Estimates, from a fitted model

Columns: ML-estimated cell parameter c [ångströms]; ML-estimated volume per atom [Å³]; ML-estimated thermal conductivity κ [W m⁻¹ K⁻¹]; ML-estimated heat of formation [eV/atom]; ML-estimated Debye characteristic temperature [K]
trigonal BaNa2P2CuO8 (P-3m1) is 8.7 13.07 2.4 -2.5 389
R-3m Y3Al7Au2 is 17.9 19.24 21 -0.66 376
hexagonal K3Ga2Cl9 (P63/mmc) is 11.6 28.7 0.8 -1.8 165
tetragonal La26In9Fe8 (P4/mbm) is 7.3 30.1 0.9 -0.31 165
P63mc ZnCoMo3O8 is 11.2 10.83 4.2 -1.9 455
I4/mcm Ti4MnSb2 is 5.1 18.19 3.1 -0.57 326
tetragonal B4Mn4La0.99Nd0.01 (P42/nmc) is 5.9 11.39 7.4 -0.43 573
rhombohedral Ba2.1Sr0.9P2O8 (R-3m) is 19.9 14.23 2.2 -3.3 382
tetragonal Tb2Si2S7 (P41212) is 9.7 22.1 1.3 -1.5 299
hexagonal AsH12C4Br (P63mc) is 7.2 11.37 2.1 -0.15 221
hexagonal Cs3Gd2Cl9 (P63/mmc) is 11.6 32.1 0.9 -2.5 165
hexagonal TmCuCd (P-62m) is 3.43 20.3 26 -0.32 230
tetragonal GdFe4Si2 (P42/mnm) is 4.35 14.06 8 -0.45 425
hexagonal Dy3ZnGaSe7 (P63) is 6.2 23.8 0.9 -1.6 237
trigonal TcF (P-3m1) is 6.2 13.80 19 -1.0 292
tetragonal CeIn2Au4 (I4/mmm) is 8.9 20.6 14 -0.50 170